Machine-learning estimates, not calculations

Within ML-predicted r²SCAN+rVV10, AgMg(110) deposited on TaN(10−10) (tungsten carbide structure) (remark: this method has passed no lab check, and failed one on pairs that react) is found to have a work of separation of 1.7 J/m².
Within ML-predicted r²SCAN+rVV10, Zr(0001) on LaPO4(010) (monazite structure) (remark: this method failed a lab check: a work of adhesion's change between two substrates) is found to have a work of separation of 1.1 J/m².